Surrogate-model predictions

Formula	Theory	Remark	Work of separation [J/m²]
cubic NiMnSb (111)/hexagonal Mg (0001)	estimated r2SCAN+rVV10	-	2
Ti-ended Ti2SC (0001) with a Cu (001) overlayer	estimated r2SCAN+rVV10	this method has passed no lab check, and failed one on pairs that react	3.9
cubic NdSe (100)/body-centered cubic Li (100)	estimated r2SCAN+rVV10	-	0.8
CsCl-type TiTc (111)/body-centered tetragonal Pa (110)	estimated r2SCAN+rVV10	-	5.3
Fd-3m CoAl2O4(100) on P4mm PbTiO3(100)	estimated r2SCAN+rVV10	-	2.2
R-3c Ti2O3(0001) on I4/mmm HfH2(101)	estimated r2SCAN+rVV10	-	1.6
cubic YSe (100)/rhombohedral Th3N4 (0001)	estimated r2SCAN+rVV10	this method failed a lab check: work of separation	1.1
rhombohedral NiS (10-11)/rhombohedral ZnSnF6 (01-12)	estimated r2SCAN+rVV10	this method failed a lab check: work of separation	0.5